ML-HSE06+SOC gives the junction between In0.375Ga0.625As0.375Sb0.625 and indium phosphide (substrate: InAs(001)) (remark: this method failed a lab check) a barrier height for electrons going from In0.375Ga0.625As0.375Sb0.625 to InP of 0.01 eV.